crystal & theory & remark & result \\
\hline
In$_{0.375}$Al$_{0.0625}$Ga$_{0.5625}$P/AlGaAs (Al content 43.75%) heterojunction, strained to GaAs (110) & ML-HSE06 + SOC & this method failed a lab check & valence band offset ΔE$_v$ (positive if lower in Al$_{0.4375}$Ga$_{0.5625}$As) -0.2 eV \\
Al$_{0.25}$Ga$_{0.75}$As$_{0.75}$P$_{0.25}$/GaAsP (P content 12.5%) heterojunction, strained to Ge (110) & ML-HSE06 + SOC & this method failed a lab check & valence band offset ΔE$_v$ (positive if lower in GaAs$_{0.875}$P$_{0.125}$) -0.2 eV \\
Al0.875Ga0.125N/Cd0.0625Zn0.9375O on GaN(0001) & ML-HSE06 + SOC & this method failed a lab check & valence band offset ΔE$_v$ (positive if lower in Cd$_{0.0625}$Zn$_{0.9375}$O) -0.6 eV \\
GaN/CdZnO (Cd content 6.25%) heterojunction, strained to ZnO (0001) & ML-HSE06 + SOC & this method failed a lab check & valence band offset ΔE$_v$ (positive if lower in Cd$_{0.0625}$Zn$_{0.9375}$O) -0.1 eV \\
In$_{0.875}$Ga$_{0.125}$As$_{0.875}$Sb$_{0.125}$/In$_{0.4375}$Al$_{0.375}$Ga$_{0.1875}$As heterojunction, strained to InP (001) & ML-HSE06 + SOC & this method failed a lab check & valence band offset ΔE$_v$ (positive if lower in In$_{0.4375}$Al$_{0.375}$Ga$_{0.1875}$As) 0.5 eV \\
InAlP (In content 6.25%)/In$_{0.25}$Al$_{0.75}$As$_{0.875}$Sb$_{0.125}$ heterojunction, strained to GaP (110) & ML-HSE06 + SOC & this method failed a lab check & valence band offset ΔE$_v$ (positive if lower in In$_{0.25}$Al$_{0.75}$As$_{0.875}$Sb$_{0.125}$) -1.2 eV \\
InGaAs (In content 37.5%)/In$_{0.0625}$Al$_{0.4375}$Ga$_{0.5}$As$_{0.375}$P$_{0.625}$ heterojunction, strained to GaAs (001) & ML-HSE06 + SOC & this method failed a lab check & valence band offset ΔE$_v$ (positive if lower in In$_{0.0625}$Al$_{0.4375}$Ga$_{0.5}$As$_{0.375}$P$_{0.625}$) 0.6 eV \\
AlAsSb (Sb content 43.75%)/In$_{0.1875}$Al$_{0.8125}$As$_{0.375}$Sb$_{0.625}$ heterojunction, strained to InP (001) & ML-HSE06 + SOC & this method failed a lab check & valence band offset ΔE$_v$ (positive if lower in In$_{0.1875}$Al$_{0.8125}$As$_{0.375}$Sb$_{0.625}$) -0.4 eV \\